crystalline MoZrC₂ gate on amorphous Al₂O₃, with 2 O/nm² at the interface / ML-r2SCAN (remark: a learned potential made the glass; this method failed a lab check) / effective work function of the metal on the dielectric 3.82 eV
NbY gate on amorphous SiO₂ / ML-r2SCAN (remark: a learned potential made the glass; this method failed a lab check) / effective work function of the metal on the dielectric 3.18 eV